Estimates only: a machine-learned model predicted what each named method would give, and no value below is a calculation or measurement. Some random noise has been added.

As for V(110) on ZrO2(110) (polar orthorhombic hafnia structure) with 0.67 ML of Zr trapped beneath the film (remark: not checked against measurements), the relaxed separation energy per unit area with surrogate DFT (r2SCAN) comes out at 1.9 J/m².
As for the Mo(110)/Ti-terminated TiB2(0001) (aluminium diboride structure) interface after the addition of B at 11.1 atoms per nm² (remark: this method has passed no lab check, and failed one on pairs that react), the work of separation after relaxation with surrogate r²SCAN+rVV10 comes out at 5.7 J/m².
Surrogate r²SCAN+rVV10 film-substrate work of separation (including relaxation, with the impurity remaining on the surface where it is more stable) for Cu(111)/Cu2O(111) (cuprite structure) with a sheet density of 1.2e15 O atoms per cm² between film and substrate (remark: this method failed a lab check: a work of adhesion's change between two substrates): about 1.9 J/m².
The surrogate r²SCAN+rVV10 result for the work of separation after relaxation of Sb(0001) on SrF2(111) (fluorite structure) with S impurities at 6.2e14 cm⁻² where the two meet (remark: this method failed a lab check: a work of adhesion's change between two substrates) is about 0.25 J/m².
For reference, the surrogate r²SCAN+rVV10 relaxed work of adhesion for W(110) on Nb2O5(111) (B-type pentoxide structure) with H at a dose of 1.2e15 cm^-2 trapped beneath the film (remark: this method failed a lab check: a work of adhesion's change between two substrates) is 0.83 J/m².
The surrogate r²SCAN+rVV10 prediction for the work of separation (relaxed, with the impurity staying on whichever surface gives the lower energy) of the Rh(111)/PtSi(011) (MnP structure) junction incorporating B at a coverage of 0.12 ML (remark: this method has passed no lab check, and failed one on pairs that react) is about 3.78 J/m².
In the surrogate DFT (r2SCAN) description of Cu(111) deposited over 8.3e14 atoms/cm² of H on AlF3(01-12) (rhombohedral trifluoride structure) (remark: not checked against measurements), the interfacial work of separation is about 0.2 J/m².
The surrogate DFT (r2SCAN) value of the separation energy per unit area (after relaxation, impurity kept on the side that minimizes the energy) for the In(101)/VC(001) (rock salt structure) interface with F impurities at 1.4e15 cm⁻² (remark: not checked against measurements) is 0.51 J/m².
Property: relaxed separation energy per unit area; system: a layer of Mo(110) on a substrate of TiO2-terminated SrTiO3(001) (cubic perovskite structure) with Mg impurities at 3.3e14 cm⁻² sandwiched between them (remark: not checked against measurements); surrogate DFT (r2SCAN) value: about 1.01 J/m².
The relaxed interfacial work of separation for a layer of Ti(0001) on a substrate of ScN(001) (rock salt structure) with 4.0 atoms of F per square nanometre sandwiched between them (remark: not checked against measurements), according to surrogate DFT (r2SCAN), is 2.3 J/m².
For the Ru(0001)/MgO(110) (rock salt structure) interface after the addition of Al at 0.60 monolayer coverage (remark: not checked against measurements), the surrogate DFT (r2SCAN) work of separation is 2.1 J/m².
In the surrogate DFT (r2SCAN) description of a layer of Au(111) on a substrate of B-terminated W2B(001) (CuAl2 structure) with a sheet density of 7.6e14 Cr atoms per cm² sandwiched between them (remark: not checked against measurements), the work of separation (relaxed separated slabs minus the joined interface, per unit area, with the impurity on its preferred side) is 2.61 J/m².
Question: For the Ag(111)/Mo5Si3(101) (W5Si3 structure) boundary decorated with S at a dose of 2.9e14 cm^-2 (remark: not checked against measurements), what is the interfacial work of separation in surrogate DFT (r2SCAN)? Answer: 0.90 J/m².
With surrogate DFT (r2SCAN), the work of separation after relaxation for the In(101)/Mo-terminated Mo2B(001) (CuAl2 structure) boundary decorated with Cl at an areal density of 5.4 nm^-2 (remark: not checked against measurements) is 0.6 J/m².
